{"formula": "ZnIn2GeO6", "sg": "R3", "case": "Zn migration by the vacancy mechanism, charge: 2, path: the easiest", "xc": "ML-r²SCAN on a learned potential's paths", "migration energy barrier [eV]": 2.7}